Estimates, from a fitted model

Columns: ML-estimated modulus of rigidity [GPa]; ML-estimated volume per atom [Å³]; ML-estimated melting temperature [K]; ML-estimated formation enthalpy [eV/atom]; ML-estimated Young's modulus [GPa]
MgAs2 19.6, 24, 1026, -0.41, 52
trigonal Bi2 Zn3 (P-3m1) 14.2, 26, 719, -0.02, 38.0
Nb0.414Pd0.0118Mo0.5762Co1.998 101, 12.5, 1673, -0.10, 278
Dy1 O3 Pr1 70, 14.9, 2437, -3.81, 178
S5 Sb2 13.3, 25, 681, -0.21, 31.0
Na2 O3 Zr1 56, 12.6, 1874, -2.88, 134
C3 Ru1 136, 9.4, 1769, 0.36, 326
Ti0.25O0.75N0.94 13.5, 13.3, 588, -0.80, 34.2
ZnF3 25.8, 12.1, 741, -2.06, 62
B2 C1 Gd1 Pt2 89, 12.9, 2063, -0.63, 227
Ta0.95V0.05C0.99 220, 11.0, 3808, -0.72, 512
As4 Cd2 Si1 Sn1 29.0, 26, 1043, -0.17, 73
Ba0.92Ni4Sb6.66Sn5.34 45.4, 23, 1080, -0.32, 116
Co1 Cu2 Ge1 58, 12.0, 1114, -0.07, 157
TlZnF3 34.6, 14.2, 943, -2.32, 87
HgPrNi2Sb2 40.3, 21, 1299, -0.61, 107
Be1 Br1 I2 Rb1 5.9, 36, 664, -1.30, 14.9
Fe3 Ga2 Ge3 O12 73, 10.5, 1621, -1.92, 188
Ge1 In3 9.2, 25, 445, -0.03, 25.4
B2 C2 Sc1 111, 9.2, 2483, -0.54, 273
trigonal Ta2 W1 (P-3m1) 86, 17.3, 3134, -0.06, 230
Al2Mg3Ge3O12 85, 9.9, 1897, -2.75, 216
hexagonal N1 Nb2 Pd1 (P63/mmc) 78, 13.6, 1903, -0.72, 214